Estimates, from a fitted model

For each compound: ML-estimated ΔH_f [eV/atom]; ML-estimated volume per atom [Å³]
Th2N | -1.18, 22
K6Ac2Cu3Br18 | -1.66, 32
UAu | -0.36, 22
ThZr2O6 (C2/m) | -3.91, 13.2
U2GeH4O10 | -2.24, 12.8
Rb2US4 | -1.57, 30
Am3HfI13 | -1.37, 40
ThMg3Zn3Se6S2 | -1.33, 23